## zirconium niobium carbide (ZrNb2C3) [P6_3/mmc, no. 194]
ML-r2SCAN results
bulk modulus K: 283 GPa

## In0.5Ga0.5As/Al0.5In0.5As0.5625Sb0.4375 on InP(001)
ML-HSE06+SOC results
remark: this method failed a lab check
conduction-band offset (Al0.5In0.5As0.5625Sb0.4375 minus In0.5Ga0.5As): 0.73 eV

## MgGa2GeN4 [Pmn2_1, no. 31]
ML-r²SCAN+rVV10 results
predicted energy gap: 2.80 eV

## ordered Sr0.25Ca0.75Si0.25Sn0.75N2 [R-3m, no. 166], N_{i} center
ML-DD-RSH-CAM results
remark: further charges may be stable
(+/0) level relative to the valence band maximum: 1.38 eV

## trigonal La2O2Se(01-11) covered by bcc Na(110)
ML-r²SCAN+rVV10 with HSE06 band edges results
remark: this method failed a lab check
Ec − EF at the interface: 0.56 eV

## Er3Sb5O12 [I-43m, no. 217], (100) surface
ML-r2SCAN results
specific surface energy: 0.93 J m⁻²

## hexagonal Ho(0001)/orthorhombic LaGaO3(100) interface
ML-r²SCAN+rVV10 results
remark: this method failed a lab check
work of separation: 2.94 J m⁻²

## HfP2PdS2O15 [C2/m, no. 12]
ML-HSE06 results
predicted energy gap: 2.90 eV

## Zr4Pd3CuPb4 [P-43m], neutral Zr vacancy, Zr-rich
ML-r2SCAN results
energy of formation: 1.15 eV

## Zn2GaAsN4 [Pmn21]
ML-r²SCAN, without spin-orbit coupling, over all directions results
average electron effective mass: 0.207 m_0

## tetragonal InGaSb2(112) [zincblende (110)] covered by delafossite PtCoO2(0001)
ML-r²SCAN+rVV10 with HSE06 band edges results
remark: this method failed a lab check
Ec − EF at the interface: -0.02 eV

## crystalline W3MgN4 gate electrode on amorphous HfO2, with 2 interfacial O atoms per nm²
ML-r2SCAN results
remark: a learned potential made the glass
unrelaxed Wad: 3.01 J m⁻²

## BaSnBr4 [P4/nmm], Br vacancy
ML-HSE06 results
remark: further charges may be stable
(0/-) level relative to the valence band maximum: 2.55 eV

## titanium telluride (Ti3Te4) [P6_3/m, no. 176], (21-30) surface
ML-r2SCAN results
specific surface energy: 0.53 J m⁻²

## Pd2Ni2Sn intermetallic [P4/mbm, no. 127]
ML-r2SCAN results
plasma energy: 4.02 eV

## W2SeS3 [Pm], Nb on W's site, in the growth that favours it most
ML-r²SCAN+rVV10 with HSE06 band edges results
remark: further charges may be stable
defect formation energy at mid-gap: -0.51 eV

## monolayer MoSSe (Se side down) on Pb(111)
ML-r²SCAN+rVV10 with HSE06 band edges results
remark: this method failed a lab check
Ec − EF at the interface: 0.60 eV

## melt-quenched amorphous Ge–Sb–Se (43 at.% Ge, 6 at.% Sb and 51 at.% Se)
ML-r2SCAN results
remark: a learned potential made the glass
εs: 20.5

## Al0.8125Ga0.1875Sb–GaSb heterointerface on InAs0.4375P0.5625(110)
ML-HSE06+SOC results
remark: this method failed a lab check
valence-band offset (Al0.8125Ga0.1875Sb minus GaSb): -0.34 eV

## double-layer WSe2
ML-r²SCAN+rVV10 results
remark: this method failed a lab check
work of separation: 0.350 J m⁻²

## CaInSn4 intermetallic [C2/m, no. 12], (010) surface
ML-r2SCAN results
workfunction: 3.82 eV

## Sc8Ta7NbC16 [R-3m]
ML-r2SCAN results
bulk modulus K: 241 GPa

## magnesium cadmium telluride (MgCd2Te3) [Cc, no. 9]
ML-r²SCAN+rVV10 results
isotopically pure average lattice thermal conductivity at room temperature (r2SCAN, BTE): 3.6 W m-1 K-1

## hafnium titanium niobium oxide (HfTiNbO3) [P-62m, no. 189], (10-10) surface
ML-r2SCAN results
workfunction: 3.58 eV

## C20H8O6 [I41md]
ML-r2SCAN results
G: 6.2 GPa

## In0.0625Al0.75Ga0.1875Sb–AlAs heterointerface on GaAs0.0625Sb0.9375(001)
ML-HSE06+SOC results
remark: this method failed a lab check
valence-band offset (In0.0625Al0.75Ga0.1875Sb minus AlAs): 0.61 eV

## TiCoAu intermetallic [Cmcm, no. 63], (111) surface
ML-r2SCAN results
workfunction: 4.29 eV

## melt-quenched amorphous Ge–Te–S (22 at.% Ge, 58 at.% Te and 20 at.% S)
ML-r²SCAN with HSE06's shift results
remark: a learned potential made the glass; this method failed a lab check
predicted Eg (Tauc): 0.76 eV

## HfAg2 intermetallic [P6_3/mmc, no. 194]
ML-r2SCAN results
plasma energy: 3.70 eV

## Ba2AgPd4 [I4/mmm], (103) surface
ML-r2SCAN results
workfunction: 2.88 eV

## strontium bismuth oxide (Sr2Bi2O7) [Imma, no. 74], F_{O} center
ML-r²SCAN with HSE06 band edges results
remark: further charges may be stable
(+/0) level relative to the valence band maximum: 1.60 eV

## Rh3Mo gate electrode on amorphous Al2O3
ML-r2SCAN results
remark: a learned potential made the glass
unrelaxed Wad: 1.53 J m⁻²